Surrogate-model predictions (not simulated directly).

- Li4RbSnP3 in P21/c: ML-r2SCAN+rVV10 predicted band gap 1.42 eV
- CdS (0001) covered by ScGa3: ML-r2SCAN interface energy -0.80 J/m²
- CsTlGe2Te5 in P3m1, (10-12) surface, from the bulk band edges: ML-r2SCAN ionization energy 4.80 eV
- Li2BeCl4 in I-42m, (101) slab: ML-r2SCAN+rVV10 surface energy 0.29 J/m2